Surrogate-model predictions for known or invented materials (not simulated directly):

At the ML-r²SCAN with HSE06's shift level, a-Si0.78Al0.14La0.08Ox (remark: a learned potential made the glass; this method failed a lab check) shows a predicted optical band gap Eg from the Tauc plot of 6.72 eV.
At the ML-HSE06 level, hexagonal Sc2GeSe (space group P6_3/mmc) shows a predicted bandgap of 0.00 eV.
According to ML-r2SCAN, HgAl2O4 (space group P21/c) (at 300 K) has a κ_lat without phonon-isotope scattering of 2.47 W/mK.
According to ML-HSE06, a-Se-Ga (21 at.% Ga, balance Se) (remark: a learned potential made the glass) has a predicted E_gap (excl. tail states) of 1.84 eV.
According to ML-r2SCAN, the (10-10) surface of Ga11TiO12 (space group R32) has a workfunction of 4.35 eV.
At the ML-r²SCAN+rVV10 level, single-layer HfS2/Ru (11-20) shows an unrelaxed work of separation W_sep of 2.78 J/m2.
At the ML-r²SCAN+rVV10 level, triclinic I2O3 (space group P-1) shows a bulk modulus K of 24.6 GPa.
According to ML-r2SCAN, Sc6Ga6Ge7Pt12Rh3 (space group Fmmm) has a bulk modulus K of 158 GPa.